Estimates, from a fitted model

Columns: ML-estimated thermal conductivity k [W/(m K)]; ML-estimated bulk modulus [GPa]; ML-estimated average atomic volume [Å³ per atom]
rhombohedral CrLa3Ge (R-3): 1.24 47 29.0
Cr2MgSe4: 3.29 74 21.6
RuSnHf: 8.8 160 18.52
Bi9Br2: 0.52 32 34.7
Ag2SnSr3CaSe7: 0.501 45 26.4
Ca1.008Mg0.5904Zn0.3936Fe0.005Mn0.003Si2O6: 3.56 120 11.26
GaCr3Zn2S8: 2.91 90 18.12
Ca2.88Fe0.09Cd0.03Al2Si0.9Sn2.1O12: 3.23 150 11.57
AgCr(SO3)2 (Pnma): 1.59 42 13.25
GdCu3B4N2O13: 3.17 72 11.36
Ga2Al7Sb6As3: 9.4 62 26.6
Sc0.5Yb1.5Si2O7: 3.87 160 12.26
Bi2B4CuO10: 2.53 68 11.37
AgCr6CsSe2S8: 1.41 66 19.57
CeOBiSe2: 0.82 71 23.7
TlSrBrF4: 0.88 36 18.89
MnSr2NaO6: 2.22 80 12.98
FeAl0.9In0.1Se3: 2.29 34 22.8
Cl3SiSr: 0.99 23 27.4
Mn0.97Fe0.02Mg0.005Si0.03C0.97O3: 4.31 110 10.32
FeBa2Se4: 0.81 34 29.3
Zr0.49Ti0.51CoSb: 11.8 130 17.82
FeLa2PdSe6: 1.21 64 23.2
Si0.5Ti0.5O2: 6.1 170 10.76
DyKO2: 5.1 90 16.14
LaNaO2: 3.30 78 15.98
Mn0.1479Ge0.3451Fe2.473O4: 5.5 180 10.50
ZnBr: 3.25 19 27.4
MgCoNa2Br7: 0.85 18 27.6
B3CoNb3: 31.2 270 11.24
ZnCrO2: 6.0 140 11.05
Gd3Y5O12: 5.4 140 15.16